Calculated results with some random noise added

formula  system  theory  E(-1/-2) − E_VBM [eV]
baddeleyite-type HfO2  C_O-Nb_Hf pair  approximate HSE06  4.95